Learned estimates of DFT results for real and hypothetical materials (not simulated directly):

- Ag/Cd2SeTe(110) interface: ML-r²SCAN interface energy per unit area 0.63 J/m^2
- RhGa/CdS(000-1) interface: ML-r²SCAN interface energy per unit area 0.97 J/m^2
- V/InGaAs2(110) interface: ML-r²SCAN interface energy per unit area 0.23 J/m^2
- MgGa2/AlGaN2(000-1) interface: ML-r²SCAN interface energy per unit area 1.02 J/m^2
- YSb/F-terminated diamond(111) interface: ML-r²SCAN interface energy per unit area -5.08 J/m^2
- V2AlC/GaN(10-10) interface: ML-r²SCAN interface energy per unit area 0.81 J/m^2
- MoIr3 on BeTe(001): ML-r²SCAN interface energy per unit area 1.62 J/m^2
- Pd5In3/AlGaN2(0001) interface: ML-r²SCAN interface energy per unit area 1.66 J/m^2
- Nb5Si3/InP(110) interface: ML-r²SCAN interface energy per unit area 0.96 J/m^2
- Ti3Pt/In2AsP(001) interface: ML-r²SCAN interface energy per unit area -0.24 J/m^2
- Y2Au on GaN(0001): ML-r²SCAN interface energy per unit area -0.11 J/m^2
- Ti5Ge3/O-terminated diamond(001) interface: ML-r²SCAN interface energy per unit area -4.79 J/m^2